Estimated by a model fitted to DFT

Within ML-estimated HSE06, substitutional selenium on the oxygen sublattice beside hafnium at a gallium site in β-Ga2O3 (remark: shallow levels aren't counted) is found to have a transition level above valence band (+3/+1) of 1.13 eV.
Migration of interstitial zirconium in BAs in F-43m (zinc-blende, charge +4) was studied in ML-r2SCAN, where its diffusion barrier equals 2.87 eV.
I_i in the -1 charge state in bixbyite Sc2O3 was studied in ML-predicted r2SCAN, where its energy barrier for diffusion (excluding formation) equals 1.58 eV.
Within ML-HSE06, Pt on C's site next to interstitial C in 4H-SiC is found to have a defect-pair binding energy for Pt_C(0) + C_i(+1) → Pt_C–C_i(+1) of 2.36 eV.
Vacancy-mediated Cl_As (V_As partner), q = +1 in GaAs (zinc-blende) was studied in ML-HSE06, where its rate-limiting migration barrier equals 2.62 eV.
Substitutional magnesium on the zirconium sublattice paired with interstitial cobalt in HfZrO4 in Pc (an ordered alloy) was studied in estimated HSE06, where its binding energy with pair and constituents neutral equals 6.2 eV.
Within ML-predicted r2SCAN, Mn_Al bound to a nearest-neighbour Al vacancy with charge -2 in θ-Al2O3 is found to have a migration barrier of 2.71 eV.
Within surrogate HSE06, the Se_O-V_Hf pair in baddeleyite-type HfO2 is found to have a binding energy for all-neutral constituents of 5.86 eV.